Surrogate-model predictions

| compound | space group | case | theory | result |
|---|---|---|---|---|
| HfZrO4 | Pc | Se on O's site next to interstitial N, an ordered alloy | ML-estimated HSE06 | binding energy for Se_O(-2) + N_i(-1) → Se_O–N_i(-3) 0.38 eV |
| monoclinic ZrO2 | P21/c | Fe_Zr-Ge_Zr complex | ML-estimated HSE06 | binding energy for Fe_Zr(-2) + Ge_Zr(-2) → Fe_Zr–Ge_Zr(-4) -0.46 eV |
| rock-salt MgO | - | B_Mg-Be_Mg complex | ML-estimated HSE06 | binding energy for B_Mg(-1) + Be_Mg(0) → B_Mg–Be_Mg(-1) 1.8 eV |
| alpha-Al2O3 | R-3c | complex of Ca substituting for Al and In substituting for Al | ML-predicted HSE06 | Fermi-level-dependent binding energy at the valence band's top -0.09 eV |
| Si-I | - | nearest-neighbour configuration of Ge occupying one Si site and interstitial Mn | surrogate HSE06 | binding energy (positive if they attract) (Ge_Si(0) + Mn_i(0) → Ge_Si–Mn_i(0)) 0.02 eV |
| tetragonal GeO2 | - | manganese substituting for germanium beside calcium at a germanium site | estimated HSE06 | binding energy of the complex formed via Ca_Ge(-2) + Mn_Ge(-1) → Ca_Ge–Mn_Ge(-3) -0.76 eV |
| diamond | - | interstitial Fe paired with a N atom at an interstitial site | surrogate HSE06 | binding energy evaluated at the valence band's top 1.12 eV |
| crystalline InGaZnO4, with Ga and Zn ordered in rows | - | Na on Ga's site next to Si on Zn's site | ML-predicted HSE06 | reaction energy gain for Na_Ga(-1) + Si_Zn(+2) → Na_Ga–Si_Zn(+1) 1.12 eV |